Rough figures, taken from calculations and perturbed at random

At the approximate HSE06 level, a nearest-neighbor pair of interstitial hydrogen and interstitial carbon in 4H-SiC (P63mc) shows a +1/0 level below the conduction band minimum of 2.13 eV. According to approximate HSE06, the 1NN complex of one Hf atom in place of a host Al atom with Y on the Al sublattice in corundum (Al2O3) (remark: some electrons of Hf_Al–Y_Al(-2) may be the host's own; some electrons of Hf_Al–Y_Al(-3) may be the host's own) has a -2/-3 thermodynamic level below the CBM of 0.14 eV. According to approximate HSE06, the O_As-Te_As complex in zinc-blende GaAs (remark: the host may rearrange around O_As–Te_As(0)) has a distance of the +2/0 level below the conduction band of 1.43 eV. According to approximate HSE06, substitutional Si on the Hf site with an empty Hf lattice site as its nearest neighbour in HfZrO4 (Pc) (an ordered alloy) (remark: the host may rearrange around Si_Hf–v_Hf(-1); Si_Hf–v_Hf(-4) may not be converged) has a distance of the -1/-4 level below the conduction band of 4.8 eV. According to approximate HSE06, a single C atom replacing N paired with C at a site normally held by N at nearest-neighbour distance in cubic BN has an energy of the -1/-2 transition below the conduction band bottom of 3.73 eV.